compound & symmetry & theory & high-frequency dielectric constant ε$_∞$ \\
\hline
Ca13Y6F43 & Pnn2 & ML-HSE & 2.44 \\